Compound; Symmetry; System; Theory; Formation energy [eV]
Ag4 Ga4 Hf1 Y7; P-43m, #215; neutral Ga vacancy (V_Ga), at the Ga-rich extreme; ML-r²SCAN; 2.6
Ba4 Na4 Se9 Si2; Pbam, #55; neutral Na vacancy (V_Na), at the Na-rich extreme; ML-r2SCAN+rVV10; 2.3
Bi7Pu25; P1; neutral Pu vacancy, Pu-rich; ML-r²SCAN; 0.9
Ag2 Ga1 Mn1; I4/mmm, #139; neutral Ga vacancy (V_Ga), at the Ga-rich extreme; ML-PBEsol; 1.1
Cd3 Sc2 Se3 Te12 Zn9; P-1, #2; neutral Te vacancy (V_Te), at the Te-rich extreme; ML-r2SCAN+rVV10; 2.8
Li2 Mg1 O2; Immm, #71; neutral O vacancy (V_O), at the O-rich extreme; ML-r²SCAN; 6.8
Ag1 Cd1 Ti2; P4mm, #99; neutral Ag vacancy (V_Ag), at the Ag-rich extreme; ML-r²SCAN; 1.1
Ba3 Ce1 S6 Zr1; R-3c, #167; neutral S vacancy (V_S), at the S-rich extreme; ML-r2SCAN+rVV10; 4.9
Cr5 Si3; P63/mcm, #193; neutral Cr vacancy (V_Cr), at the Cr-rich extreme; ML-r²SCAN; 1.1
Ba3 Ge3 N15 Nb10 Ni3; P4/nmm, #129; neutral N vacancy (V_N), at the N-rich extreme; ML-r²SCAN; 1.8
C4 Cr2 La2 Sc1 W1; Cmcm, #63; neutral La vacancy (V_La), at the La-rich extreme; ML-r²SCAN; 3.3
Ca2 Ir2 Pt1; Immm, #71; neutral Ir vacancy (V_Ir), at the Ir-rich extreme; ML-r²SCAN; 1.5
Ag2HgSnTeSe3; Cm; neutral Ag vacancy, Ag-rich; ML-r2SCAN+rVV10; 0.4
Al2 Cu1 O4; P4/ncc, #130; neutral O vacancy (V_O), at the O-rich extreme; ML-r²SCAN; 4.5
magnesium manganese(III) oxide (MgMn2O4); Cm, #8; neutral O vacancy (V_O), at the O-rich extreme; ML-r2SCAN+U; 3.7
Ag1 As1 Sm3; Imma, #74; neutral As vacancy (V_As), at the As-rich extreme; ML-r²SCAN; 4.1